Properties predicted by machine learning for possibly hypothetical materials:

Calculations on Ni$_{2}$EuH$_{2}$ (I4/mmm, tetragonal) with ML-r2SCAN yield an enthalpy of formation of -0.4 eV/atom. Calculations on MoO$_{3}$(100) [Pnma] with a Ti$_{3}$AlC(100) [Pm$\bar{3}$m] overlayer with ML-r²SCAN+rVV10 with HSE06 band edges (remark: this method failed a lab check) yield an electron Schottky barrier of 0.2 eV. Calculations on the (131) surface of NaNbS6 (Cmcm) with ML-r²SCAN+rVV10 yield an E$_{surf}$ of 0.3 J m⁻². Calculations on I-4 Ni3P(110) on F-43m CdTe(110) with ML-r²SCAN+rVV10 (remark: this method failed a lab check) yield an interfacial work of separation of 1.0 J m⁻². With ML-r²SCANh, we obtain for MgNa$_{2}$Ge (Cmcm, orthorhombic) an enthalpy of formation of -0.2 eV/atom. Calculations on Au2Bi on Si(111) with ML-r²SCAN with HSE06 band edges (remark: this method failed a lab check) yield an electron Schottky barrier of 0.7 eV. Calculations on AlAs(111)B [F$\bar{4}$3m] with a TiH$_{2}$(101) [I4/mmm] overlayer, lattice match 3 with ML-r²SCAN+rVV10 with HSE06 band edges (remark: this method failed a lab check) yield an electron Schottky barrier of 1.0 eV. With ML-r²SCAN with HSE06 band edges, we obtain for β-Ga$_{2}$O$_{3}$(100) covered by Hf$_{3}$Si$_{2}$ (remark: this method failed a lab check) an electron Schottky barrier of 0.1 eV. With ML-r²SCAN+rVV10, we obtain for the ZrTeSe bilayer (remark: this method failed a lab check) a work of adhesion of 0.29 J m⁻². With an ML model of a learned potential, we obtain for glassy (SiO$_{2}$)$_{0.693}$(Y$_{2}$O$_{3}$)$_{0.307}$ a specific mass of 3.7 g/cc. With ML-r2SCAN, we obtain for Ag$_{2}$Cs$_{2}$Se (C2/c, monoclinic) a m$_{h}$* of 1.0 m_0. With ML-r²SCAN+D3, we obtain for glassy Ga$_{9}$As$_{31}$Te$_{7}$S$_{53}$ (at.%) (remark: a learned potential made the glass) a formation energy per atom of -0.2 eV/atom. With an ML model of a dielectric-dependent hybrid + spin-orbit coupling, we obtain for KTaO$_{3}$/Y$_{0.5}$Bi$_{0.5}$Al$_{0.25}$Lu$_{0.75}$O$_{3}$, strained to Sr$_{0.5}$Ca$_{0.5}$HfO$_{3}$ (001) (remark: this method failed a lab check) a hole barrier from KTaO$_{3}$ into Y$_{0.5}$Bi$_{0.5}$Al$_{0.25}$Lu$_{0.75}$O$_{3}$ of -1.0 eV. Calculations on Zr$_{3}$Mg$_{2}$O$_{8}$(11$\bar{2}$0) (P6$_{3}$mc, hexagonal) (from the bulk band edges) with ML-HSE06 yield an ionisation energy of 7.5 eV. Calculations on SrSn0.75Ti0.25O3/K0.5Ag0.5NbO3 on Sr0.5Ca0.5ZrO3(001) with an ML model of a dielectric-dependent hybrid + spin-orbit coupling (remark: this method failed a lab check) yield a hole barrier from SrSn$_{0.75}$Ti$_{0.25}$O$_{3}$ into K$_{0.5}$Ag$_{0.5}$NbO$_{3}$ of -0.8 eV. With ML-r²SCAN+rVV10, we obtain for the (10-12) surface of Pt3ZnIn4 (P63/mmc) an E$_{surf}$ of 1.2 J m⁻². Calculations on O$_{2}$Au$_{3}$YAl$_{4}$ (P$\bar{4}$m2, tetragonal) with ML-r2SCAN yield an enthalpy of formation of -1.4 eV/atom. With ML-r2SCAN, we obtain for glassy (Al$_{2}$O$_{3}$)$_{0.281}$(SiO$_{2}$)$_{0.519}$(Y$_{2}$O$_{3}$)$_{0.2}$ (remark: a learned potential made the glass) a formation energy per atom of -3.2 eV/atom. With ML-HSE06, we obtain for Ga$_{2}$Sr$_{2}$GeO$_{7}$ (Pmm2, orthorhombic) an estimated band gap of 4.8 eV. With ML-r²SCAN with HSE06's shift, we obtain for amorphous S9Si6Te85 (remark: a learned potential made the glass; this method failed a lab check) an estimated Tauc gap energy E$_{T}$ of 0.6 eV. With ML-r2SCAN, we obtain for Co$_{8}$Nb$_{9}$Ge$_{3}$Se$_{16}$S (Cmm2, orthorhombic) an enthalpy of formation of -0.7 eV/atom. With ML-r2SCAN, we obtain for WNbGaO$_{6}$ (P2, monoclinic) a bulk modulus of 173 GPa. Calculations on Sr$_{2}$OBrCl(100) (C2/m, monoclinic) (from the bulk band edges) with ML-r²SCAN+rVV10 yield an ionisation energy of 6.0 eV. With ML-HSE06 + spin-orbit coupling, we obtain for Al$_{0.8125}$Ga$_{0.1875}$As/GaP$_{0.625}$Sb$_{0.375}$, strained to AlAs$_{0.25}$P$_{0.75}$ (001) (remark: this method failed a lab check) an electron barrier from Al$_{0.8125}$Ga$_{0.1875}$As into GaP$_{0.625}$Sb$_{0.375}$ of 0.2 eV.